Estimated by a model fitted to DFT

compound  space group  case  functional  result
zinc-blende gallium monoarsenide  -  complex of a P-on-Ga substitution and a Se-on-As substitution (P_Ga–Se_As)  ML-DFT-HSE06  binding energy for P_Ga^× + Se_As^• -> (P_Ga-Se_As)^• (> 0 is attractive) 0.72 eV
h-boron nitride  P6_3/mmc, no. 194  complex of an Al-on-B substitution and an O-on-N substitution (Al_B–O_N)  ML-estimated DFT-HSE06  binding energy for neutral pair from neutral constituents (> 0 is attractive) 2.38 eV
m-hafnium(IV) oxide  -  complex of an Al-on-Hf substitution and the Na interstitial (Al_Hf–Na_i)  ML-predicted DFT-HSE06  binding energy for neutral pair from neutral constituents (> 0 is attractive) 5.73 eV
tungstenite (tungsten(IV) sulfide)  P6_3/mmc, no. 194  complex of a Fe-on-W substitution and a Si-on-W substitution (Fe_W–Si_W)  estimated DFT-HSE06  binding energy for neutral pair from neutral constituents (> 0 is attractive) 0.05 eV
wurtzite zinc monoxide  P6_3mc, no. 186  complex of a Sn-on-Zn substitution and the Li interstitial (Sn_Zn–Li_i)  ML-estimated DFT-HSE06  binding energy for Fermi level in the middle of the gap (> 0 is attractive) -0.95 eV
zinc-blende InP  F-43m  As on In's site next to interstitial Mn  ML-estimated DFT-HSE06  binding energy for As_In^• + Mn_i^• -> (As_In-Mn_i)^•• (> 0 is attractive) 0.36 eV
alpha-Al2O3  R-3c  Sn on Al's site next to Ta on Al's site  surrogate DFT-HSE06  binding energy for neutral pair from neutral constituents (> 0 is attractive) 1.81 eV
2H-moly disulfide  P6_3/mmc, no. 194  complex of a Te-on-S substitution and the Cu interstitial (Te_S–Cu_i)  estimated DFT-HSE06  binding energy for Te_S^× + Cu_i^• -> (Te_S-Cu_i)^• (> 0 is attractive) 0.05 eV